Surrogate-model predictions for possibly hypothetical materials (not first-principles results):

With ML-r²SCAN, we obtain for LaBTe3 in Pna21 a piezoelectric stress coefficient e33 maximized over crystal orientation of 0.27 C/m2. With ML-r²SCAN, we obtain for ordered Mg₀.₅Zn₀.₅SiAs₂ in I-4 a piezoelectric stress coefficient e33 maximized over crystal orientation of 0.06 C/m2. Calculations on Ag2Ga2Te3Se in C2 with ML-r2SCAN+rVV10 and r2SCAN yield a piezoelectric stress coefficient e33 maximized over crystal orientation of 0.14 C/m2. Calculations on ordered Mg₀.₂₅Hg₀.₅Zn₀.₂₅Te in I-4 with ML-r2SCAN+rVV10 and r2SCAN yield a piezoelectric stress coefficient e33 maximized over crystal orientation of 0.07 C/m2. With ML-r²SCAN, we obtain for SrAlSi5O2N7 in P1 a piezoelectric stress coefficient e33 maximized over crystal orientation of 1.72 C/m2. Calculations on ordered Cs₀.₄Na₀.₆Si₂As₃ in Cc with ML-r²SCAN yield a piezoelectric stress coefficient e33 maximized over crystal orientation of 0.20 C/m2. Calculations on FrHTeOF₄ in P2₁ with ML-r²SCAN yield a piezoelectric stress coefficient e33 maximized over crystal orientation of 0.16 C/m2. With ML-r2SCAN+rVV10 and r2SCAN, we obtain for CuAlGeTe₄ in I-4 a piezoelectric stress coefficient e33 maximized over crystal orientation of 0.11 C/m2. With ML-r²SCAN, we obtain for LaInGa₂Ni₄S₈ in P-42m a piezoelectric stress coefficient e33 maximized over crystal orientation of 0.31 C/m2. With ML-r²SCAN, we obtain for KZn(CS₃)F in P2₁ a piezoelectric stress coefficient e33 maximized over crystal orientation of 0.19 C/m2. With ML-r²SCAN, we obtain for stillwellite-type LaSiBO₅ in P3₁ a piezoelectric stress coefficient e33 maximized over crystal orientation of 0.43 C/m2. Calculations on Al4Ge9SiO26 in P1 with ML-r²SCAN yield a piezoelectric stress coefficient e33 maximized over crystal orientation of 0.29 C/m2.